{"formula": "tetragonal GaMnO6Ta", "sg": "P-421m", "xc": "ML-r²SCANh", "density [g/cm³]": 7.28}
{"formula": "monoclinic F3Rb", "sg": "P21/m", "xc": "ML-DFT (r2SCAN)", "electron density of states mass [m_e]": 16.6}
{"formula": "orthorhombic Al4MoPt5", "sg": "Pmmm", "xc": "ML-DFT (r2SCAN)", "resistivity times mean free path along worst axis [×10⁻¹⁶ Ω m²]": 21.2}
{"formula": "monoclinic Ac4AsF3HLi4Sb3", "sg": "P21/c", "xc": "ML-r²SCAN + SOC", "r2SCAN gap with the coupling [eV]": 0.82}
{"formula": "trigonal InTa2", "sg": "P-3m1", "xc": "ML-r²SCAN+rVV10", "Young's modulus [GPa]": 155}
{"formula": "orthorhombic SbSe3Y", "sg": "Cmc21", "xc": "ML-r²SCAN+rVV10", "Young's modulus [GPa]": 42.9}
{"formula": "rhombohedral lanthanum aluminate (LaAlO3)", "sg": "R-3c", "case": "Li_La, growth conditions giving the lowest defect formation energy", "xc": "ML-r²SCAN with HSE06 band edges", "remark": "further charges may be stable", "formation energy with Fermi level at valence band top (charge +1) [eV]": 4.05}
{"formula": "monoclinic Ba10Ca6Sr", "sg": "C2/m", "xc": "ML-DFT (r2SCAN)", "elastic constant (C44) [GPa]": 7.9}